Properties predicted by machine learning for possibly hypothetical materials:

When amorphous Sb61Y28Ti11 oxynitride with 26% N is calculated with ML-r2SCAN (remark: a learned potential made the glass), the energy of formation is -1.94 eV atom⁻¹. We ran ML-r2SCAN with HSE06's shift on a-Ta-La-O-N (cation ratio Ta:La = 69:31, N/(N+O) = 0.11) (remark: a learned potential made the glass; this method failed a lab check) and found that its predicted Tauc gap is 4.14 eV. We ran ML-r2SCAN+U on AlNi4Bi2Mo3O15 (Pm) and found that its effective mass of a hole (m*h) is 5.9 m_e. When PrMgGa3 intermetallic (Cmcm) is calculated with ML-r2SCAN, the G is 41.9 GPa. We ran ML-r2SCAN on Cs9Si8Ag9Sn16 (Immm) and found that its predicted VBM–CBM gap is 0.46 eV. We ran ML-PBEsol on Ru2VIn (I-43m) and found that its electrical resistivity at 300 K is 53 micro-ohm cm. We ran ML-r2SCAN on a (001)-oriented surface of SrBaFeNbO6 (C2/c) and found that its surface energy is 1.14 J m-2. When HgAu6Se6S4 (Cm) (at 300 K) is calculated with ML-r2SCAN+rVV10, the phonon thermal conductivity of the isotopically pure crystal is 2.18 W m-1 K-1.